Machine-learning estimates, not calculations

SrPd2(111)/TmIn3(111) by estimated r2SCAN+rVV10 → work of separation (WoS) 1.94 J/m^2
V(110)/WTe2(001) by estimated r2SCAN+rVV10 → work of separation (WoS) 1.83 J/m^2
NdGa2(0001)/AgAlTe2(110) by estimated r2SCAN+rVV10 (remark: this method failed a lab check: work of separation) → work of separation (WoS) 1.72 J/m^2
YbHg(100)/FeSn(20-21) by estimated r2SCAN+rVV10 → work of separation (WoS) 1.93 J/m^2
YSe(100)/CuAl(001) by estimated r2SCAN+rVV10 → work of separation (WoS) 1.71 J/m^2
PaIr3(100)/KLaS2(10-14) by estimated r2SCAN+rVV10 (remark: this method failed a lab check: work of separation) → work of separation (WoS) 1.57 J/m^2
Mo2B(001)/WSi2(110) by estimated r2SCAN+rVV10 → work of separation (WoS) 4.91 J/m^2
HfGeO4(112)/t-ZrO2(101) by estimated r2SCAN+rVV10 → work of separation (WoS) 3.19 J/m^2